# A fitted model's guesses (not simulated directly)

With an ML model of the study of a defect (r²SCAN, against HSE06's band edges), we obtain for a lithium interstitial in HgGa4Sb4Te [R3m, rhombohedral] (remark: further charges may be stable) a defect formation energy at mid-gap under the most favorable growth conditions of 0.61 eV.
Calculations on a film of Y2C3(110) on AgInSe2(101) with ML-r²SCAN+rVV10 with HSE06 band edges (remark: this method failed a lab check) yield an n-SBH of -0.24 eV.
With ML-r²SCAN+rVV10, we obtain for Ta(110) on a RuB2(110) substrate (remark: this method failed a lab check) an ideal work of separation of 5.18 J m⁻².
Calculations on strontium cobalt nickel arsenide (SrCoNiAs2) [I-4m2, tetragonal] with ML-r²SCAN yield a ΔHf of -0.69 eV/atom.
Calculations on calcium chromium rhenium oxide (Ca2CrRe2O12) [C2/c, monoclinic] (temperature: 300) with ML-r²SCAN yield a κL (avg., isotopically pure, 300 K, r2SCAN-BTE) of 1.07 W/mK.
With ML-HSE06, we obtain for a scandium self-interstitial in scandium lanthanum oxide (ScLaO4) [P2/c, monoclinic] (remark: further charges may be stable) a (1-/0) charge transition level above the VBM of 3.46 eV.
Calculations on Pb(001) on a LiYF4(101) substrate with ML-r²SCAN+rVV10 with HSE06 band edges yield an n-SBH of 3.87 eV.
With ML-HSE06 with spin–orbit coupling, we obtain for the MgSe–In0.25Ga0.75As0.6875Sb0.3125 heterointerface (substrate: In0.625Ga0.375As(001)) (remark: this method failed a lab check) a valence band offset of MgSe with respect to In0.25Ga0.75As0.6875Sb0.3125 of -2.12 eV.
Calculations on zirconium copper germanide (Zr3Cu4Ge2) [P-62m, hexagonal] with ML-r²SCAN yield an intrinsic resistivity at 300 K of 78 μΩ-cm.
With ML-r²SCAN, we obtain for Sc3Ir on amorphous ZrO2 with 7 O/nm² between them (remark: a learned potential made the glass) a rigid work of separation of 3.90 J m⁻².
Calculations on a PdSn3/Ge(110) Schottky contact with ML-r²SCAN yield an interfacial energy σ of 0.59 J m⁻².
Calculations on rubidium lithium sulfide (RbLiS) [P4/nmm, tetragonal] with ML-r²SCAN and r²SCAN+rVV10 yield an ε(0) of 7.7.